{"compound": "LaScO3/AgTa0.25Nb0.75O3 on a (001) KTaO3 substrate", "method": "an ML model of a dielectric-dependent hybrid + SOC", "remark": "this method failed a lab check", "valence band offset ΔEv (positive if lower in AgTa0.25Nb0.75O3) [eV]": -0.75}
{"compound": "Sr0.5Pb0.5Ti0.75Ge0.25O3/KTa0.75Sb0.25O3 on a (001) SrHfO3 substrate", "method": "an ML model of a dielectric-dependent hybrid + SOC", "remark": "this method failed a lab check", "valence band offset ΔEv (positive if lower in KTa0.75Sb0.25O3) [eV]": 0.95}
{"compound": "AgNbO3/Ba0.5Ca0.5Hf0.75Ge0.25O3 on a (001) LaScO3 substrate", "method": "an ML model of a dielectric-dependent hybrid + SOC", "remark": "this method failed a lab check", "valence band offset ΔEv (positive if lower in Ba0.5Ca0.5Hf0.75Ge0.25O3) [eV]": 1.17}
{"compound": "LaScO3/CaSnO3 on SrTiO3(001)", "method": "an ML model of a dielectric-dependent hybrid + SOC", "remark": "this method failed a lab check", "valence band offset ΔEv (positive if lower in CaSnO3) [eV]": 0.90}